Surrogate-model predictions

Crystal; Method; Remark; Work of separation W_sep [J/m²]
Ru(0001) on Ta-ended Ta2N(10−11) (ε-Fe2N structure); estimated r2SCAN+rVV10; this method has passed no lab check, and failed one on pairs that react; 5.41
PdAs2(100) on top of NbRu(110); estimated r2SCAN+rVV10; -; 3.33
Pt2B(0001) on top of ZnO(10-10); estimated r2SCAN+rVV10; this method failed a lab check: work of separation; 1.89
I4/mmm Rb2HgO2(101) on Fm-3m KBr(110); estimated r2SCAN+rVV10; -; 0.34
Fm-3m CoSi2(111) on Pm-3m LuPd(110); estimated r2SCAN+rVV10; -; 3.15
Nb3Au(111) on top of Fe3Al2Si4(010); estimated r2SCAN+rVV10; -; 4.09
HfIr3(100) on top of Pd13Te3(100); estimated r2SCAN+rVV10; -; 4.41
Pm-3m Ni3Si(110) on Imm2 Cu2GeTe3(010); estimated r2SCAN+rVV10; -; 2.42
RuO2(101) on top of ThRh3(110); estimated r2SCAN+rVV10; -; 3.28
Mg(10-10) on top of ZrTe5(010); estimated r2SCAN+rVV10; -; 0.77
Ccce AuSn4(110) on P43212 Y2Ge2O7(001); estimated r2SCAN+rVV10; this method failed a lab check: work of separation; 0.75
Ta2Se3(10-1) on top of TaTe4(100); estimated r2SCAN+rVV10; -; 0.33
PrMg(110) on top of ZnSe(100); estimated r2SCAN+rVV10; this method failed a lab check: work of separation; 1.79
Cmcm YGe3(010) on F-43m InSb(110); estimated r2SCAN+rVV10; this method failed a lab check: work of separation; 1.46
PtCoO2(0001) on top of W5Si3(110); estimated r2SCAN+rVV10; -; 6.56
CoSi2(110) on top of V2B3(010); estimated r2SCAN+rVV10; -; 4.42